Machine-learning estimates, not calculations

* rhombohedral Al$_{2}$O$_{3}$ (aluminum oxide) (space group R$\bar{3}$c), antimony interstitial migration, corundum, q = +1: estimated hybrid DFT (HSE06) migration barrier 2.18 eV
* GaN (gallium(III) nitride), nitrogen self-interstitial adjacent to a vacancy on the gallium sublattice: surrogate hybrid DFT (HSE06) (remark: shallow levels aren't counted) (+2/+1) thermodynamic transition level above the valence band edge 0.73 eV
* β-silicon nitride, hydrogen in an interstitial position adjacent to tantalum incorporated on the silicon sublattice: surrogate hybrid DFT (HSE06) E$_{b}$ for Ta$_{Si}$′ + H$_{i}$′ ⇌ (Ta$_{Si}$–H$_{i}$)′′ (energy released on pairing) 0.61 eV
* Sc2O3 (space group Ia-3), Mo migration by the interstitial mechanism, bixbyite, charge +4: ML-predicted DFT (r2SCAN) migration barrier 2.28 eV